## V₃O₆(PO₄) (space group P4̄m2)
ML-r2SCAN+rVV10 shifted to the HSE06 gap results
direct absorption edge (α = 10 μm⁻¹): 3.45 eV

## Ba₆Y₄PbI₅F₂₁ (space group C2/c)
ML-r2SCAN + spin-orbit coupling results
spin-orbit-induced spin splitting in the valence band: 0.00 meV

## LaGeAgSi₂ (space group Amm2)
ML-r2SCAN meta-GGA results
optical absorption per unit volume of a small spherical particle in water between 700 and 1350 nm: 4.71 μm²/μm³

## Zn₂Fe₂OS₃ (space group P4̄m2)
ML-r2SCAN and PBEsol+U results
summed IR intensity ΣI_IR: 3217 km/mol

## Mg5Be2Cr3H24 (space group R3m)
ML-r2SCAN meta-GGA results
theoretical density: 1.95 g/cc

## Pt₄Ag₃Bi (space group Cmcm)
ML-r2SCAN meta-GGA results
cell volume per atom: 17.3 Å3/atom

## monoclinic double perovskite Sr₂DyTaO₆
ML-r2SCAN meta-GGA results
summed IR intensity ΣI_IR: 10972 km/mol

## Sr2CaCrO6 (space group P21/c)
ML-r2SCAN + spin-orbit coupling results
linear spin-splitting coefficient of the conduction band: 0.0000 eV Å

## InₓAl₁₋ₓAs (x = 0.8125)/gallium antimonide interface, pseudomorphic on InP(001)
ML-HSE06 + spin-orbit coupling results
predicted bandgap of GaSb: 0.67 eV

## ZnNbO3F (space group C2/m), (31-2) surface
ML-r2SCAN meta-GGA results
occupied surface-state energy relative to the VBM: 0.352 eV

## BaSr₂Au₂ (space group P2₁/m)
ML-r2SCAN meta-GGA results
minimum unscreened plasma frequency: 2.16 eV

## K2RbCoF6 (space group Fm-3m)
ML-r2SCAN meta-GGA results
minimum lattice thermal conductivity κ_min: 0.678 W m-1 K-1